largely disordered BaNi in contact with a-HfSiO₄, with 2 interfacial O atoms per nm²
functional: ML-DFT (r2SCAN)
remark: a learned potential made the glass
unrelaxed interfacial separation energy per unit area: 2.3 J/m2

wurtz-stannite Cu₂HgSiSe₄, H interstitial defect, growth conditions most conducive to defect formation
functional: ML-r2SCAN with HSE06 band edges
remark: further charges may be stable
formation energy (EF = Eg/2): 1.5 eV

R-3m BaTiF6(01-12) on P4mm BaTiO3(100)
functional: ML-r2SCAN+rVV10 with HSE06 band edges
valence band offset (film relative to the substrate): -3.0 eV

CaBi₄Pb₃Au₄S₁₂ (space group C2, no. 5), Cd substituting for Au
functional: ML-r2SCAN+rVV10 with HSE06 band edges
remark: further charges may be stable
charge-state transition level (0/1-) referenced to the VBM: 1.2 eV